formula  functional  interface dipole Δ [eV]
F-43m BAs(110) on P213 ZrOS(100), fit 2  ML-r²SCAN+rVV10  1.20